Learned estimates of DFT results for known or invented materials (not first-principles results).

We ran an ML model of a dielectric-dependent hybrid + SOC on SrHfO3/YScO3, (001) orientation, at the in-plane lattice constant of PbHf0.5Ge0.5O3 (remark: this method failed a lab check) and found that its ΔEv (SrHfO3 relative to YScO3) is -0.58 eV.
We ran an ML model of a dielectric-dependent hybrid + SOC on β-Al0.25In0.25Ga1.5O3/β-Al1.5In0.25Ga0.25O3, (−201) orientation, at the in-plane lattice constant of β-Al0.5Ga1.5O3 (remark: this method failed a lab check) and found that its ΔEv (β-Al0.25In0.25Ga1.5O3 relative to β-Al1.5In0.25Ga0.25O3) is 0.33 eV.
We ran an ML model of a dielectric-dependent hybrid + SOC on β-Al0.25In0.5Ga1.25O3/β-(Al0.625Ga0.375)2O3, (−201) orientation, at the in-plane lattice constant of β-Al1.25In0.25Ga0.5O3 (remark: this method failed a lab check) and found that its ΔEv (β-Al0.25In0.5Ga1.25O3 relative to β-Al1.25Ga0.75O3) is 0.70 eV.
When LaAl0.75Sc0.25O3/YLuO3, (001) orientation, at the in-plane lattice constant of LSAT is calculated with an ML model of a dielectric-dependent hybrid + SOC (remark: this method failed a lab check), the ΔEv (LaAl0.75Sc0.25O3 relative to YLuO3) is -0.43 eV.
When β-(Al0.75Ga0.25)2O3/β-Al1.25In0.25Ga0.5O3, (−201) orientation, at the in-plane lattice constant of β-AlIn0.5Ga0.5O3 is calculated with an ML model of a dielectric-dependent hybrid + SOC (remark: this method failed a lab check), the ΔEv (β-Al1.5Ga0.5O3 relative to β-Al1.25In0.25Ga0.5O3) is -0.19 eV.
We ran an ML model of a dielectric-dependent hybrid + SOC on BaSn0.25Ti0.75O3/SrSnO3, (001) orientation, at the in-plane lattice constant of BaSnO3 (remark: this method failed a lab check) and found that its ΔEv (BaSn0.25Ti0.75O3 relative to SrSnO3) is 0.63 eV.
We ran an ML model of a dielectric-dependent hybrid + SOC on SrTiO3/PbHfO3, (001) orientation, at the in-plane lattice constant of GdScO3 (remark: this method failed a lab check) and found that its ΔEv (SrTiO3 relative to PbHfO3) is -0.53 eV.
We ran an ML model of a dielectric-dependent hybrid + SOC on LaAl0.75Y0.25O3/Sr0.5Pb0.5Zr0.5Sn0.5O3 on NaNbO3(001) (remark: this method failed a lab check) and found that its ΔEv (LaAl0.75Y0.25O3 relative to Sr0.5Pb0.5Zr0.5Sn0.5O3) is -0.69 eV.
When AgNb0.5Sb0.5O3/CaSnO3 on KTaS3(001) is calculated with an ML model of a dielectric-dependent hybrid + SOC (remark: this method failed a lab check), the ΔEv (AgNb0.5Sb0.5O3 relative to CaSnO3) is 1.21 eV.
When Ba0.5Sr0.5Hf0.25Sn0.75O3/K0.5Na0.5NbO3, (001) orientation, at the in-plane lattice constant of AgNbO3 is calculated with an ML model of a dielectric-dependent hybrid + SOC (remark: this method failed a lab check), the ΔEv (Ba0.5Sr0.5Hf0.25Sn0.75O3 relative to K0.5Na0.5NbO3) is -0.49 eV.
When β-(In0.125Ga0.875)2O3/β-Al0.25In0.25Ga1.5O3, (−201) orientation, at the in-plane lattice constant of β-Al0.75Ga1.25O3 is calculated with an ML model of a dielectric-dependent hybrid + SOC (remark: this method failed a lab check), the ΔEv (β-In0.25Ga1.75O3 relative to β-Al0.25In0.25Ga1.5O3) is 0.02 eV.
We ran an ML model of a dielectric-dependent hybrid + SOC on KNb0.25Sb0.75O3/KTa0.5Sb0.5O3, (001) orientation, at the in-plane lattice constant of GdAlO3 (remark: this method failed a lab check) and found that its ΔEv (KNb0.25Sb0.75O3 relative to KTa0.5Sb0.5O3) is 0.07 eV.
We ran an ML model of a dielectric-dependent hybrid + SOC on Ba0.5Ca0.5SnO3/Ba0.5Pb0.5HfO3, (001) orientation, at the in-plane lattice constant of La0.5Bi0.5LuO3 (remark: this method failed a lab check) and found that its ΔEv (Ba0.5Ca0.5SnO3 relative to Ba0.5Pb0.5HfO3) is -1.05 eV.
We ran an ML model of a dielectric-dependent hybrid + SOC on Sr0.5Pb0.5Zr0.25Ge0.75O3/PbTiO3, (001) orientation, at the in-plane lattice constant of YGa0.75Lu0.25O3 (remark: this method failed a lab check) and found that its ΔEv (Sr0.5Pb0.5Zr0.25Ge0.75O3 relative to PbTiO3) is -0.48 eV.
We ran an ML model of a dielectric-dependent hybrid + SOC on YGa0.25Lu0.75O3/KNbO3, (001) orientation, at the in-plane lattice constant of SrTiO3 (remark: this method failed a lab check) and found that its ΔEv (YGa0.25Lu0.75O3 relative to KNbO3) is 0.41 eV.
We ran an ML model of a dielectric-dependent hybrid + SOC on NaTa0.25Sb0.75O3/PbTiO3 on NaTa0.25Sb0.75O3(001) (remark: this method failed a lab check) and found that its ΔEv (NaTa0.25Sb0.75O3 relative to PbTiO3) is -2.12 eV.
When Sr0.5Pb0.5TiO3/NaNbO3 on KNbO3(001) is calculated with an ML model of a dielectric-dependent hybrid + SOC (remark: this method failed a lab check), the ΔEv (Sr0.5Pb0.5TiO3 relative to NaNbO3) is 0.87 eV.
We ran an ML model of a dielectric-dependent hybrid + SOC on K0.5Na0.5SbO3/SrTi0.75Ge0.25O3, (001) orientation, at the in-plane lattice constant of Sr0.5Pb0.5TiO3 (remark: this method failed a lab check) and found that its ΔEv (K0.5Na0.5SbO3 relative to SrTi0.75Ge0.25O3) is -0.89 eV.
When β-Al0.5In0.25Ga1.25O3/β-AlGaO3, (010) orientation, at the in-plane lattice constant of β-AlGaO3 is calculated with an ML model of a dielectric-dependent hybrid + SOC (remark: this method failed a lab check), the ΔEv (β-Al0.5In0.25Ga1.25O3 relative to β-AlGaO3) is 0.17 eV.
We ran an ML model of a dielectric-dependent hybrid + SOC on LaSc0.25In0.75O3/BaTiO3, (001) orientation, at the in-plane lattice constant of SrTiO3 (remark: this method failed a lab check) and found that its ΔEv (LaSc0.25In0.75O3 relative to BaTiO3) is -0.09 eV.
When LaScO3/NaNbO3 on Ba0.5Sr0.5ZrO3(001) is calculated with an ML model of a dielectric-dependent hybrid + SOC (remark: this method failed a lab check), the ΔEv (LaScO3 relative to NaNbO3) is -0.36 eV.
We ran an ML model of a dielectric-dependent hybrid + SOC on SrGeO3/LaAl0.5Sc0.5O3, (001) orientation, at the in-plane lattice constant of CaZr0.5Ge0.5O3 (remark: this method failed a lab check) and found that its ΔEv (SrGeO3 relative to LaAl0.5Sc0.5O3) is -0.08 eV.
We ran an ML model of a dielectric-dependent hybrid + SOC on La0.5Bi0.5Ga0.5Sc0.5O3/Sr0.5Pb0.5TiO3, (001) orientation, at the in-plane lattice constant of BaHf0.5Ge0.5O3 (remark: this method failed a lab check) and found that its ΔEv (La0.5Bi0.5Ga0.5Sc0.5O3 relative to Sr0.5Pb0.5TiO3) is -0.27 eV.
When Sr0.5Pb0.5Hf0.75Sn0.25O3/SrHfO3, (001) orientation, at the in-plane lattice constant of KTaO3 is calculated with an ML model of a dielectric-dependent hybrid + SOC (remark: this method failed a lab check), the ΔEv (Sr0.5Pb0.5Hf0.75Sn0.25O3 relative to SrHfO3) is 1.12 eV.